Estimates, from a fitted model

Using CaNaCl₃? Its ML-estimated elastic constant c11 is 43 GPa.
Using Lu₄Ge₃? Its ML-estimated elastic constant c11 is 170 GPa.